Neural-network predictions for materials that may not exist (not calculations).

an ML model of a dielectric-dependent hybrid + SOC run on β-Al0.25Ga1.75O3/β-Al0.5In0.5GaO3 (substrate: β-Ga2O3(010)) (remark: this method failed a lab check) finished: electron barrier from β-Al0.25Ga1.75O3 into β-Al0.5In0.5GaO3 = -0.36 eV
ML-DD-r2SCANH with spin-orbit coupling run on Ac15Bi5Se9S6 in R3c finished: predicted band gap Eg = 0.97 eV
ML-r2SCAN+rVV10 run on PtMo3S8 in P-6m2, neutral missing Mo atom, Mo-rich limit finished: ΔEf = 7.07 eV
ML-r2SCAN+U run on Ba3V2TaO9 in C2/m finished: formation enthalpy = -3.13 eV per atom
ML-r²SCAN run on (0001) MgHfGe4 surface in P6/mmm finished: workfunction = 3.67 eV
ML-HSE06 + SOC run on GaAs0.3125Sb0.6875/In0.125Ga0.875As (substrate: Ge(110)) (remark: this method failed a lab check) finished: electron barrier from GaAs0.3125Sb0.6875 into In0.125Ga0.875As = -0.09 eV
ML-r2SCAN+rVV10 with HSE06 band edges run on spinel Er2MgSe4, Er on the Mg site, growth conditions most conducive to defect formation (remark: further charges may be stable) finished: formation energy (EF = Eg/2) = -0.16 eV
ML-r2SCAN+rVV10 run on Ba2Sr6MgS9 in P-31m, neutral missing S atom, S-rich limit finished: ΔEf = 5.18 eV
ML-r²SCAN run on Zr in Ti at 750 K finished: intergranular segregation free energy = -0.16 eV
ML-r2SCAN+U run on lanthanum zinc titanate in P2_1/c, neutral missing O atom, O-rich limit finished: ΔEf = 5.77 eV
ML-r²SCAN run on FrSrAl2O5 in Pnma finished: formation enthalpy = -2.83 eV per atom
ML-HSE06 + SOC run on Si0.1875Ge0.6875Sn0.125/Si0.96875Ge0.03125 (substrate: Ge(110)) (remark: this method failed a lab check) finished: hole barrier from Si0.1875Ge0.6875Sn0.125 into Si0.96875Ge0.03125 = 0.64 eV
ML-r²SCAN run on Zr2Rh21B6 in Fm-3m, neutral missing Rh atom, Rh-rich limit finished: ΔEf = 1.40 eV
ML-LDA run on (011) La3CuAl2Si3 surface in Cmcm finished: workfunction = 3.39 eV
ML-r2SCAN+rVV10 run on Sb(01-12)/PtSe2 monolayer junction finished: unrelaxed work of adhesion = 0.39 J m⁻²
ML-r2SCAN on a learned potential's paths run on LaYScAlO6 in P21, La migration by the vacancy mechanism, charge: 2, path: the easiest finished: diffusion barrier = 3.67 eV